Compound & Space group & Case & Theory & Remark & Result \\
\hline
Hg3(LuS3)2 & R-3c & - & ML-r²SCAN and r²SCAN+rVV10 & - & static relative permittivity 12.8 \\
BaScPd & #129 & - & ML-r²SCAN & - & bare plasma frequency ω$_{pl}$ 2.75 eV \\
Ag$_{2}$GeSe$_{2}$S & #36 & (100)-oriented surface & ML-r²SCAN+rVV10 & - & valence band maximum below the vacuum level 5.62 eV \\
SiGe (Ge fraction 0.46875)/CdMgS (Cd fraction 0.1875) interface (substrate: Si(110)) & - & - & ML-HSE06 with spin–orbit coupling & this method failed a lab check & ΔE$_{c}$ (Cd$_{0.1875}$Mg$_{0.8125}$S relative to Si$_{0.53125}$Ge$_{0.46875}$) 0.23 eV \\
Re(0001) contact to monolayer TiS$_{3}$ & - & - & ML-r²SCAN+rVV10 with HSE06 band edges & this method failed a lab check & n-type SBH 0.02 eV \\
Sr$_{0.5}$Ca$_{0.5}$SnO$_{3}$/Ba$_{0.5}$Sr$_{0.5}$TiO$_{3}$ interface (substrate: Ba$_{0.5}$Pb$_{0.5}$TiO$_{3}$(001)) & - & - & an ML model of a dielectric-dependent hybrid with spin–orbit coupling & this method failed a lab check & ΔE$_{v}$ (Sr$_{0.5}$Ca$_{0.5}$SnO$_{3}$ relative to Ba$_{0.5}$Sr$_{0.5}$TiO$_{3}$) -1.07 eV \\
Nb(110) on a TaN-terminated Ta$_{2}$N(11−21) substrate & - & - & ML-r²SCAN+rVV10 & this method failed a lab check & work of separation 4.26 J/m² \\
Hf$_{3}$Cu$_{3}$C & #72 & (100)-oriented surface & ML-r²SCAN & - & surface energy γ 2.13 J/m² \\
ZrIn2 & Cmmm & - & ML-r²SCAN & - & bare plasma frequency ω$_{pl}$ 3.76 eV \\
Ag with In in solid solution (550 K) & - & - & ML-r²SCAN & - & free energy of grain boundary segregation -0.13 eV \\
YSiO$_{x}$N$_{y}$ glass (Y:Si = 80:20, O:N = 50:50) & - & - & ML-r²SCAN & a learned potential made the glass & static k value 19.4 \\
C$_{12}$H$_{12}$N$_{2}$O$_{4}$S$_{2}$ & #15 & interstitial H (H$_\text{i}$) diffusion, ion charge: 2, path: the easiest & ML-HSE06 on a learned potential's paths & - & migration energy ΔE$_{m}$ 0.52 eV \\
K$_{3}$Na$_{2}$AlGe$_{2}$S$_{8}$ & #5 & - & ML-r²SCAN+rVV10 & - & orientation-averaged linear expansion coefficient α(300 K) 26.7 ppm/°C \\
VSe$_{2}$ contact to monolayer h-BN & - & - & ML-r²SCAN+rVV10 with HSE06 band edges & this method failed a lab check & n-type SBH 3.90 eV \\
P3121 AlAsO4(0001) on C2/c SnNb2O6(100) & - & - & ML-r²SCAN+rVV10 with HSE06 band edges & - & ΔE$_{v}$ (AlAsO$_{4}$ relative to SnNb$_{2}$O$_{6}$) -3.25 eV \\
Sb(0001) on ZnGa2O4(001) (spinel structure) & - & - & ML-r²SCAN+rVV10 with HSE06 band edges & - & n-type SBH 1.25 eV \\
AgYS$_{2}$ & #166 & - & ML-r²SCAN+rVV10 & - & ΔH$_{f}$ -1.53 eV per atom \\
Ni3Ge on InAlAs2(110) & - & - & ML-r²SCAN & - & interfacial energy σ 1.03 J/m² \\
NaZrO$_{x}$N$_{y}$ glass (Na:Zr = 90:10, O:N = 75:25) & - & - & ML-r²SCAN & a learned potential made the glass & static k value 10.5 \\
Li$_{2}$PdO$_{2}$ & #71 & Co substituting for Li (Co$_\text{Li}$) & ML-HSE06 & further charges may be stable & charge-state transition level (1+/0) referenced to the VBM 1.94 eV \\
NbPbS & #62 & Nb/Pb site exchange, charge: 0 & ML-r²SCAN & - & site-exchange energy for two neighboring atoms 3.48 eV \\
CeRu4Sb12 & Im-3 & - & ML-evGW0 & - & predicted energy gap 0.47 eV \\
ScPd2Ga on diamond(110) & - & - & ML-r²SCAN with HSE06 band edges & this method failed a lab check & n-type SBH 4.26 eV \\
Sc$_{2}$ZrCu$_{9}$ & #123 & - & ML-r²SCAN & - & bare plasma frequency ω$_{pl}$ 4.36 eV \\